formula	symmetry	system	theory	remark	result
CdSe–AlAs heterointerface (substrate: In0.875Al0.125As(001))	-	-	ML-HSE06 + SOC	this method failed a lab check	VBM of the first layer relative to the second layer -0.60 eV
Li1 Mn1 O4 V1	Pnma	-	ML-r²SCAN+U, with HSE06's ε∞	-	static relative permittivity 13.5
a-HfO1.22N0.52/Si3Ge	-	-	ML-r²SCAN with hybrid band edges	a learned potential made the glass; this method failed a lab check	conduction-band offset ΔEc (insulator relative to the semiconductor) 1.26 eV
La2AcPuO8	P2/m	-	ML-HSE06 hybrid DFT	-	predicted bandgap 2.51 eV
film of P4/mmm TiAl(001) on Pnma ScAlO3(001)	-	-	ML-r²SCAN+rVV10	this method failed a lab check	work of separation per unit area 2.71 J m⁻²
Al3 Au2 Ni1 Zn3	P-62m	-	ML-r2SCAN meta-GGA	-	Drude plasma energy ħΩ_p 5.93 eV
F-43m AlAs(111)A on Pm-3m KMgF3(100)	-	-	ML-r²SCAN+rVV10	this method failed a lab check	work of separation per unit area 0.86 J m⁻²
2L-CsF(H2O)2	-	-	ML-r²SCAN+rVV10	this method failed a lab check	separation energy per unit area 0.534 J m⁻²
Ca1 Ge3 Si2	P6/mmm	-	ML-r2SCAN meta-GGA	-	formation energy per atom -0.08 eV per atom
K4 Mg1 O4	C2/m	-	ML-HSE06 hybrid DFT	-	predicted bandgap 3.53 eV
TiNbFe6C8	Pm-3m	-	ML-r2SCAN meta-GGA	-	predicted bandgap 0.00 eV
film of Fm-3m NaBr(110) on P4mm PbTiO3(100)	-	-	ML-r²SCAN+rVV10	this method failed a lab check	work of separation per unit area 0.67 J m⁻²
Au2 Cd1 Li1	I-4m2	-	ML-r2SCAN meta-GGA	without LO-TO splitting	highest Γ-point phonon frequency 250 cm⁻¹
K1 O5 Pd1 Rb1 Te1	P-1	neutral O monovacancy (V_O), O-rich	ML-r2SCAN meta-GGA	-	formation energy E_f 2.25 eV
Si–Se–S glass (26 at.% Si, 29 at.% Se and 45 at.% S)	-	-	ML-HSE06 hybrid DFT	a learned potential made the glass	predicted Eg (without band tails) 3.29 eV
S4 Ta1 Tl3	P-1	-	ML-HSE06 hybrid DFT	-	electronic contribution to the dielectric constant 6.34